Estimates, from a fitted model

Columns: ML-estimated band gap [electron volts]; ML-estimated Young modulus [GPa]
Ge₀.₆Si₀.₄O₂: 6.3, 80
Na₃LiN₂O₇: 4.0, 42
Ga₀.₈₃₂Al₀.₁₆₈As₀.₁Sb₀.₉: 0.9, 80
Zr₁.₉₂Tm₀.₀₈Pt₂GaSb: 1.0, 170
La5Cu6.33H1.75S5.25O4: 2.4, 110
BiHSeCl₁₀: 2.4, 13
Fe0.8Al0.2I2 (space group P-3m1): 3.2, 22
NaV₄Ag₁₁O₁₆: 2.1, 40
CdHSe₃: 2.0, 34
CrSnTe₃: 0.20, 41
Nd₀.₁₇Lu₀.₈₃VO₄: 3.7, 140
Na₂ZnTe₂: 2.5, 27
Ba₁.₄Sr₀.₆MnSi₂O₇ (space group P-42₁m): 4.5, 100
Cs₃Bi₀.₁₂Sb₁.₈₈Br₉: 2.5, 18
EuC6S3O7: 3.0, 23
Al₃Cd₃AgS₈: 3.0, 54